Calculated results with some random noise added

Formula	Symmetry	Case	Method	Remark	Result
diamond cubic Si	-	substitutional Ge on the Si site next to a single Ge atom replacing Si	approximate HSE06	-	reaction energy gain for Ge_Si(0) + Ge_Si(0) → Ge_Si–Ge_Si(0) -0.39 eV
β-Ga2O3	-	nearest-neighbour configuration of In on the Ga sublattice and Ca on the Ga sublattice	approximate HSE06	-	binding energy for Ca_Ga(+1) + In_Ga(0) → Ca_Ga–In_Ga(+1) -0.13 eV
HfO2	Pca21	1NN complex of the Zr_Hf substitutional defect with the Hf vacancy	approximate HSE06	Zr_Hf–v_Hf can rearrange into a lower defect; v_Hf can rearrange into a lower defect	binding energy of the complex formed via Zr_Hf(0) + v_Hf(-2) → Zr_Hf–v_Hf(-2) 0.25 eV
2H-MoS2	-	Nb on Mo's site next to a vacancy of Mo	approximate HSE06	-	stabilization energy of the pair in Nb_Mo(-1) + v_Mo(-1) → Nb_Mo–v_Mo(-2) 0.14 eV
romarchite (SnO)	-	Y_Sn-Y_Sn complex	approximate HSE06	-	binding energy of the pair in charge state +2 0.23 eV
wurtzite GaN	-	Al_Ga substitutional defect next to the C_Ga substitutional defect	approximate HSE06	-	energy of the +2/+1 transition above the valence band top 0.46 eV
La2O3	P-3m1	diffusing K interstitials [+1], hexagonal	approximate r2SCAN	-	migration enthalpy (within the (0 0 1) plane) 0.69 eV
InGaZnO4	P2/m	Mg on Zn's site next to Zn on Ga's site, an ordered alloy	approximate HSE06	-	binding energy (positive if they attract) (Mg_Zn(0) + Zn_Ga(-1) → Mg_Zn–Zn_Ga(-1)) 0.1 eV